Surrogate-model predictions

estimated DFT-HSE06 gives F on Se's site next to P on Se's site in 2H-WSe2 (P63/mmc) (remark: shallow levels aren't counted) a transition level above valence band (0/-1) of 1.25 eV.
estimated DFT-HSE06 predicts that a defect pair of gallium-site aluminum and gallium-site lutetium in InGaZnO4 (P2/m) (atomically ordered alloy) (remark: shallow levels aren't counted) has a transition level above valence band (+1/0) of 0.12 eV.